Machine-learning estimates, not calculations

| crystal | functional | remark | work of separation [J/m^2] |
|---|---|---|---|
| cubic zinc aluminate (100)/cubic cadmium sulfide (100) | ML-estimated r²SCAN+rVV10 | - | 2.12 |
| orthorhombic SrSn (001)/fcc copper (100) | ML-estimated r²SCAN+rVV10 | - | 1.75 |
| rhombohedral RbLuS2 (0001)/rhombohedral RbHoS2 (11-20) | ML-estimated r²SCAN+rVV10 | - | 0.28 |
| P-31m PbSb2O6(11-20) on Cmcm KCuO2(110) | ML-estimated r²SCAN+rVV10 | - | 0.41 |
| Pbam Pb3O4(100) on P-4m2 AlGaAs2(100) [zincblende (110)] | ML-estimated r²SCAN+rVV10 | - | 1.48 |
| I4/mmm MoSi2(110) on P63/mmc WB2(0001) | ML-estimated r²SCAN+rVV10 | - | 5.03 |
| Pm-3m RbCaF3(110) on F-43m SiGe(110) | ML-estimated r²SCAN+rVV10 | - | 0.96 |
| Pm-3m YPt3(100) on Cmcm LaRh(001) | ML-estimated r²SCAN+rVV10 | - | 3.59 |
| I4/mmm VNi3(001) on I41md NbAs(001) | ML-estimated r²SCAN+rVV10 | - | 5.17 |
| Fm-3m Pt(100) on Pnma HfSi(001) | ML-estimated r²SCAN+rVV10 | - | 4.92 |
| L10 platinum manganese (101)/bcc vanadium (110) | ML-estimated r²SCAN+rVV10 | - | 4.82 |
| α-Pt2Si (100)/hexagonal ruthenium (0001) | ML-estimated r²SCAN+rVV10 | - | 4.06 |
| Pnma Cr3C2(101) on I-42d ZnGeP2(101) | ML-estimated r²SCAN+rVV10 | this method failed a lab check: work of separation | 2.53 |
| layered lithium niobite (0001)/rhombohedral nickel titanate (0001) | ML-estimated r²SCAN+rVV10 | - | 2.2 |
| tetragonal tin (110)/rhombohedral CaPdF6 (11-20) | ML-estimated r²SCAN+rVV10 | this method failed a lab check: work of separation | 2.32 |
| P6/mmm ScB2(10-11) on P21/m ZrS3(001) | ML-estimated r²SCAN+rVV10 | this method failed a lab check: work of separation | 1.83 |
| P42/ncm AuBr(001) on P21/c Bi2O3(010) | ML-estimated r²SCAN+rVV10 | - | 0.17 |
| bcc molybdenum (110)/cubic ScPt3 (111) | ML-estimated r²SCAN+rVV10 | - | 4.57 |
| hexagonal Sc5Si3 (10-10)/body-centered tetragonal indium (101) | ML-estimated r²SCAN+rVV10 | - | 2.2 |
| Cu3Au-type PaIr3 (100)/cubic zinc sulfide (110) | ML-estimated r²SCAN+rVV10 | this method failed a lab check: work of separation | 2.06 |
| Pm-3m TaIr3(100) on P-31m BaSb2O6(10-12) | ML-estimated r²SCAN+rVV10 | this method failed a lab check: work of separation | 2.62 |
| hexagonal molybdenum ditelluride (0001)/6H silicon carbide (0001)B | ML-estimated r²SCAN+rVV10 | - | 0.69 |
| fcc aluminum (111)/hexagonal PtSb (10-11) | ML-estimated r²SCAN+rVV10 | - | 2.61 |
| P21/m Ta2Se3(10-1) on Pm-3m YPt3(110) | ML-estimated r²SCAN+rVV10 | - | 1.83 |